At the ML-r2SCAN+rVV10 level, orthorhombic HfNiBi in Pmma, #51 shows a shear modulus of 25.1 GPa.
At the ML-r2SCAN level, rhombohedral Na2Zr(BO3)2 in R-3m, #166 shows a shear modulus of 40.2 GPa.